Estimated by a model fitted to DFT

the tetragonal FePt(001)/PbFCl-type LaSF(001) interface was studied in estimated r2SCAN+rVV10 (remark: this method failed a lab check: work of separation), where its work of separation (WoS) equals 2.03 J/m².